Machine-learning estimates for possibly hypothetical materials

## RbKFe4S6 (space group Amm2)
ML-DFT (r2SCAN) results
optical dielectric constant calculated with r2SCAN: 5.91

## In4ZnMn3O2(11-22) slab (space group P-6m2)
ML-DFT (r2SCAN) results
surface energy σ: 0.60 J/m^2

## Mg (space group I41/amd), dilute Ru solute
ML-DFT (r2SCAN) results
heat of solution with respect to the pure elemental solute: 0.09 eV

## MgAuF5(1 0 1) slab (space group P-1)
ML-DFT (r2SCAN) results
surface energy σ: 0.34 J/m^2

## NbSe2–1L BiOBr interface
ML-r²SCAN+rVV10 results
work of separation without relaxation: 0.23 J/m^2

## Bi6Cu2ThO8Br8 (space group I4/mmm)
ML-HSE06+D3 results
predicted band gap E_g: 1.56 eV

## CaPtF6 (01-12) on TiNiSn (110)
ML-r²SCAN+rVV10 with HSE06 band edges results
valence band offset (CaPtF6 relative to TiNiSn): -3.14 eV

## monolayer ZrNCl on TiTe2
ML-r²SCAN+rVV10 results
work of separation without relaxation: 0.22 J/m^2